glassy Si50B21Ti23Zr6 was studied in ML-DFT-r2SCAN (remark: a learned potential made the glass), where its ΔE_f equals -0.20 eV/atom.